Predictions of a model fitted to DFT (not simulated directly).

With ML-r2SCAN meta-GGA, we obtain for the (010) surface plane of NaH2PO2 in C2/c (from the bulk band edges) a valence band maximum below the vacuum level of 6.56 eV.